# Surrogate-model predictions for possibly hypothetical materials (not simulated directly)

ML-DFT-r2SCAN predicts that the (0001) face of trigonal TlCa₂Sc(PO₄)₂ in P3̄m1 has an ionization potential (IP) of 5.77 eV.
ML-r²SCAN+rVV10 predicts that bilayer Y2O3 (remark: this method failed a lab check) has a separation energy per unit area of 0.360 J/m2.
ML-DD-RSH-CAM predicts that La_B in tetragonal SiB₂S in I4̄2d (remark: further charges may be stable) has a (1+/0) donor level above the valence band of 0.90 eV.
ML-DFT-r2SCAN gives TiMnNi2Pt2O9 in P21/c an estimated energy band gap of 0.73 eV.
ML-r²SCAN with HSE06 band edges gives Nᵢ in orthorhombic Mg₆AgP₄N₁₁ in Pmc2₁ (remark: further charges may be stable) a (1+/0) donor level above the valence band of 0.76 eV.
ML-r²SCAN with HSE06 band edges predicts that MoB on ZnO(0001) (remark: this method failed a lab check) has an n-type Schottky barrier of -0.31 eV.
ML-r²SCAN with HSE06's shift gives melt-quenched amorphous Ge₁₃In₂₆Sb₂₂Te₃₉ (remark: a learned potential made the glass; this method failed a lab check) an estimated Tauc-plot optical bandgap of 0.30 eV.
ML-DFT-r2SCAN predicts that the (102) face of orthorhombic GaYO₄ in Pnma has a surface energy γ of 1.02 J/m2.